| compound | theory | remark | effective work function (EWF) [eV] |
|---|---|---|---|
| crystalline Hf3V/amorphous Al2O3 interface, with 2 interfacial O atoms per nm² | ML-r2SCAN | a learned potential made the glass; this method failed a lab check | 3.58 |